Estimates for ideal, clean interfaces

Compound	Functional	Remark	Work of separation [J/m²]
orthorhombic V$_{2}$C(010) on an orthorhombic TiGe$_{2}$(010) substrate	surrogate r2SCAN+rVV10	-	3.48
I4/mmm TiH2(112) on Fm-3m Pb(111)	surrogate r2SCAN+rVV10	-	1.34
cubic InP(110) on a tetragonal ZrO$_{2}$(100) substrate	surrogate r2SCAN+rVV10	-	0.58
hexagonal MoC(11$\bar{2}$0) on an orthorhombic Ca$_{2}$SiO$_{4}$(010) substrate	surrogate r2SCAN+rVV10	this method failed a lab check: work of separation	1.68
trigonal Li$_{2}$ZrF$_{6}$(10$\bar{1}$1) on a rhombohedral RbLaO$_{2}$(0001) substrate	surrogate r2SCAN+rVV10	-	0.2
monoclinic ZrTe$_{3}$(001) on a L12 VIr$_{3}$(100) substrate	surrogate r2SCAN+rVV10	-	2.32
cubic La(111) on a C15 MgCu$_{2}$(111) substrate	surrogate r2SCAN+rVV10	-	2.62
rhombohedral PtTe(0001) on a cubic CaO(100) substrate	surrogate r2SCAN+rVV10	this method failed a lab check: work of separation	0.56
CsCl-type NdHg(100) on a face-centered cubic Ni(110) substrate	surrogate r2SCAN+rVV10	-	3.79
Re(0001)/ZnTiO$_{3}$(10$\bar{1}$4) (ilmenite type) stack	surrogate r2SCAN+rVV10	this method failed a lab check: a work of adhesion's change between two substrates	1.75
cubic Laves phase ZrW$_{2}$(111) on a hexagonal La$_{10}$Si$_{8}$O$_{3}$(10$\bar{1}$0) substrate	surrogate r2SCAN+rVV10	-	3.42
cubic MgAg(110) on a tetragonal ZrSiSe(001) substrate	surrogate r2SCAN+rVV10	-	0.86
orthorhombic InBr(010) on a tetragonal AgYTe$_{2}$(001) substrate	surrogate r2SCAN+rVV10	-	0.35
tetragonal Sr$_{2}$Nb$_{5}$O$_{9}$(001) on a cubic TaN(100) substrate	surrogate r2SCAN+rVV10	-	1.33
α-Pt$_{2}$Si(112) on a hexagonal CaAgAs(10$\bar{1}$0) substrate	surrogate r2SCAN+rVV10	this method failed a lab check: work of separation	2.17
TiSi2-type RuAl$_{2}$(111) on an orthorhombic GeS(001) substrate	surrogate r2SCAN+rVV10	-	1.23